ML-r2SCAN+rVV10 with HSE06 band edges gives P4/nmm SrTiN2(001) on F-43m InP(111)B an E_v(SrTiN2) - E_v(InP) of -0.05 eV.
ML-r2SCAN+rVV10 with HSE06 band edges predicts that the trigonal Si3N4(10-10)/tetragonal BaTiO3(100) heterojunction has an E_v(Si3N4) - E_v(BaTiO3) of 1.35 eV.
ML-r2SCAN+rVV10 with HSE06 band edges gives the cubic MgSe2(110)/hexagonal ZnO(10-10) heterojunction an E_v(MgSe2) - E_v(ZnO) of 1.49 eV.
ML-r2SCAN+rVV10 with HSE06 band edges predicts that the L-Mg2NF(001)/β-ThCl4(101) heterojunction has an E_v(Mg2NF) - E_v(ThCl4) of 3.00 eV.